Estimates from a network trained on simulations for materials that may not exist (not simulated directly).

ScAgAuGa (space group F-43m)
functional: ML-r2SCAN
mean acoustic wave velocity: 1.57 km/s

CsCdCl3 (space group C2/c)
functional: ML-HSE06
refractive index n: 1.72